Surrogate-model predictions

fcc Ac (111)/L12 VRh3 (111) by ML-r2SCAN+rVV10 → work of separation 3.3 J/m²
Fm-3m Ag(111) on Cmcm TiSi2(021) by ML-r2SCAN+rVV10 → work of separation 2 J/m²
cubic CaF2 (110)/tetragonal CdZnTe2 (100) [zincblende (110)] by ML-r2SCAN+rVV10 → work of separation 0.3 J/m²
bcc Na (110)/orthorhombic Fe3Al2Si4 (010) by ML-r2SCAN+rVV10 → work of separation 1.4 J/m²
cubic Nb3Ge (111)/trigonal CaCd2P2 (0001) by ML-r2SCAN+rVV10 (remark: this method failed a lab check: work of separation) → work of separation 2.6 J/m²
Pm-3m AuZn(110) on I4/mcm W5Si3(100) by ML-r2SCAN+rVV10 → work of separation 2.6 J/m²
C40 NbGe2 (0001)/cubic RuAl (111) by ML-r2SCAN+rVV10 → work of separation 4.5 J/m²
P-4m2 Si3Ge(110) [diamond structure (100)] on Pm-3m KZnF3(100) by ML-r2SCAN+rVV10 → work of separation 1.1 J/m²
fcc Co (100)/fcc Rh (110) by ML-r2SCAN+rVV10 → work of separation 4.2 J/m²
orthorhombic Ta5B6 (010)/hexagonal WS2 (0001) by ML-r2SCAN+rVV10 (remark: this method failed a lab check: work of separation) → work of separation 0.4 J/m²
tetragonal PdHg (101)/L10 MnPt (101) by ML-r2SCAN+rVV10 → work of separation 2.6 J/m²
cubic ScSe (100)/hexagonal Sr (0001) by ML-r2SCAN+rVV10 → work of separation 1 J/m²
P6/mmm YB2(10-10) on P-3m1 ZrTe2(0001) by ML-r2SCAN+rVV10 → work of separation 1.7 J/m²
orthorhombic IrGe (001)/rhombohedral HgIn (11-20) by ML-r2SCAN+rVV10 → work of separation 1.9 J/m²
α-Ti3SiC2 (0001)/hexagonal GaN (10-10) by ML-r2SCAN+rVV10 (remark: this method failed a lab check: work of separation) → work of separation 4 J/m²
fcc Pt (100)/HfO2 (001) (Pbca) by ML-r2SCAN+rVV10 (remark: this method failed a lab check: work of separation) → work of separation 1.6 J/m²